Machine-learning estimates, not calculations

According to ML-HSE06, Nb(Ti)-Re(Ti) in anatase TiO₂ has an E_bind (Nb(Ti)⁺ + Re(Ti)⁺ → (Nb(Ti)–Re(Ti))²⁺, energy cost of separating the pair) of -0.06 eV.

According to surrogate HSE06, B(Si)-F(Si) in 4H-SiC has an E_bind (neutral pair from neutral constituents, energy cost of separating the pair) of 2.64 eV.

At the ML-predicted HSE06 level, Sn(In)-Oᵢ in zinc-blende InP shows an E_bind (Sn(In)⁺ + Oᵢ⁰ → (Sn(In)–Oᵢ)⁺, energy cost of separating the pair) of 0.09 eV.

According to estimated HSE06, Si(O)-Ti(Al) in corundum (Al₂O₃) has an E_bind (Si(O)⁰ + Ti(Al)⁰ → (Si(O)–Ti(Al))⁰, energy cost of separating the pair) of 1.61 eV.

At the estimated HSE06 level, Fe(In)-Liᵢ in bixbyite In₂O₃ [Ia3̄, No. 206] shows an E_bind (neutral pair from neutral constituents, energy cost of separating the pair) of 0.82 eV.

At the surrogate HSE06 level, As(Ge)-Nᵢ in diamond-cubic Ge shows an E_bind (neutral pair from neutral constituents, energy cost of separating the pair) of 0.91 eV.

According to ML-estimated HSE06, Nb on Zr's site next to Nb on Zr's site in monoclinic ZrO2 [P21/c] has an E_bind (neutral pair from neutral constituents, energy cost of separating the pair) of 0.12 eV.

At the estimated HSE06 level, Mn on Al's site next to a vacancy of Al in wurtzite AlN [P63mc] shows an E_bind (Mn(Al)⁻ + V(Al)³⁻ → (Mn(Al)–V(Al))⁴⁻, energy cost of separating the pair) of -1.37 eV.

According to estimated HSE06, a vacancy of Hf next to a vacancy of Zr in HfZrO4 [Pc] (an ordered alloy) has an E_bind (EF at the CBM, energy cost of separating the pair) of -1.37 eV.

At the ML-predicted HSE06 level, V(Hf)-Mnᵢ in baddeleyite-type HfO₂ shows an E_bind (Fermi level at the host's own trapped hole's level, energy cost of separating the pair) of 1.78 eV.

According to ML-predicted HSE06, Te(O)-Nᵢ in low quartz (SiO₂) has an E_bind (neutral pair from neutral constituents, energy cost of separating the pair) of 0.95 eV.

At the ML-estimated HSE06 level, F(O)-Mn(Ga) in β-Ga₂O₃ [C2/m, No. 12] shows an E_bind (F(O)⁺ + Mn(Ga)²⁺ → (F(O)–Mn(Ga))³⁺, energy cost of separating the pair) of -0.92 eV.

According to ML-HSE06, Li on Ga's site next to Sn on Ga's site in wurtzite GaN [P63mc] has an E_bind (Li(Ga)⁻ + Sn(Ga)⁺ → (Li(Ga)–Sn(Ga))⁰, energy cost of separating the pair) of 0.63 eV.

At the ML-HSE06 level, Ge on W's site next to O on Se's site in 2H-WSe2 [P63/mmc] shows an E_bind (Ge(W)⁻ + O(Se)⁰ → (Ge(W)–O(Se))⁻, energy cost of separating the pair) of 0.12 eV.

According to ML-estimated HSE06, Al(Si)-Crᵢ in beta-Si₃N₄ has an E_bind (Al(Si)⁻ + Crᵢ²⁺ → (Al(Si)–Crᵢ)⁺, energy cost of separating the pair) of 1.65 eV.

According to surrogate HSE06, Ag(Si)-I(Si) in diamond cubic Si [Fd3̄m, No. 227] has an E_bind (Ag(Si)⁻ + I(Si)⁺ → (Ag(Si)–I(Si))⁰, energy cost of separating the pair) of 2.56 eV.